Learned estimates of DFT results for real and hypothetical materials (not simulated directly)

[ML-r2SCAN with HSE06's shift] a-Te14.8Zr14.8Zn3.4Hf1.4O65.5 (remark: a learned potential made the glass; this method failed a lab check): predicted Tauc gap = 3.93 eV
[ML-r2SCAN with HSE06's shift] a-GeSbTe (atomic ratio Ge:Sb:Te = 4:51:45) (remark: a learned potential made the glass; this method failed a lab check): predicted Tauc gap = 0.44 eV
[ML-r2SCAN with HSE06's shift] a-SiAsSe (atomic ratio Si:As:Se = 28:23:49) (remark: a learned potential made the glass; this method failed a lab check): predicted Tauc gap = 2.02 eV
[ML-r2SCAN with HSE06's shift] a-Ti14.7W12.6Zn2.7O70 (remark: a learned potential made the glass; this method failed a lab check): predicted Tauc gap = 4.04 eV
[ML-r2SCAN with HSE06's shift] a-Ge23.8Ti5.3Nb2Hf2O67 (remark: a learned potential made the glass; this method failed a lab check): predicted Tauc gap = 4.81 eV
[ML-r2SCAN with HSE06's shift] a-Si26.2Zr6B1.3O66.4 (remark: a learned potential made the glass; this method failed a lab check): predicted Tauc gap = 6.07 eV
[ML-r2SCAN with HSE06's shift] a-Ta20.2Ba14.6O65.2 (remark: a learned potential made the glass; this method failed a lab check): predicted Tauc gap = 5.20 eV
[ML-r2SCAN with HSE06's shift] a-SiTeSe (atomic ratio Si:Te:Se = 32:5:63) (remark: a learned potential made the glass; this method failed a lab check): predicted Tauc gap = 2.33 eV
[ML-r2SCAN with HSE06's shift] a-Si23.9La11.3O64.8 (remark: a learned potential made the glass; this method failed a lab check): predicted Tauc gap = 6.53 eV
[ML-r2SCAN with HSE06's shift] amorphous Al73Hf27 oxynitride with 50% N (remark: a learned potential made the glass; this method failed a lab check): predicted Tauc gap = 3.96 eV
[ML-r2SCAN with HSE06's shift] a-Sc15.7Hf12.7La9O62.5 (remark: a learned potential made the glass; this method failed a lab check): predicted Tauc gap = 5.41 eV
[ML-r2SCAN with HSE06's shift] amorphous Zr35Hf30Si29Ti6 oxide (remark: a learned potential made the glass; this method failed a lab check): predicted Tauc gap = 4.78 eV
[ML-r2SCAN with HSE06's shift] a-Al20.2Ge11.7Zr4.8O63.3 (remark: a learned potential made the glass; this method failed a lab check): predicted Tauc gap = 5.08 eV
[ML-r2SCAN with HSE06's shift] a-Mg33.3B9.6P2.7O54.4 (remark: a learned potential made the glass; this method failed a lab check): predicted Tauc gap = 5.27 eV
[ML-r2SCAN with HSE06's shift] a-La17.4Ti16.3Ge2.5O63.8 (remark: a learned potential made the glass; this method failed a lab check): predicted Tauc gap = 4.57 eV
[ML-r2SCAN with HSE06's shift] a-Zn44.2Si3.8O51.9 (remark: a learned potential made the glass; this method failed a lab check): predicted Tauc gap = 2.40 eV
[ML-r2SCAN with HSE06's shift] a-AsTeSe (atomic ratio As:Te:Se = 13:44:43) (remark: a learned potential made the glass; this method failed a lab check): predicted Tauc gap = 0.80 eV
[ML-r2SCAN with HSE06's shift] amorphous Ta60Bi40 oxide (remark: a learned potential made the glass; this method failed a lab check): predicted Tauc gap = 4.11 eV
[ML-r2SCAN with HSE06's shift] amorphous Zn28In26S46 (remark: a learned potential made the glass; this method failed a lab check): predicted Tauc gap = 1.52 eV
[ML-r2SCAN with HSE06's shift] a-GeTeSe (atomic ratio Ge:Te:Se = 20:42:38) (remark: a learned potential made the glass; this method failed a lab check): predicted Tauc gap = 0.98 eV
[ML-r2SCAN with HSE06's shift] amorphous Sb53Ge12Te27Se8 (remark: a learned potential made the glass; this method failed a lab check): predicted Tauc gap = 0.33 eV
[ML-r2SCAN with HSE06's shift] a-B23.3Mg22.4O48.4N6 (remark: a learned potential made the glass; this method failed a lab check): predicted Tauc gap = 5.77 eV
[ML-r2SCAN with HSE06's shift] a-YTe (atomic ratio Y:Te = 8:92) (remark: a learned potential made the glass; this method failed a lab check): predicted Tauc gap = 0.58 eV
[ML-r2SCAN with HSE06's shift] amorphous Si45Ti38Ga17 oxide (remark: a learned potential made the glass; this method failed a lab check): predicted Tauc gap = 4.51 eV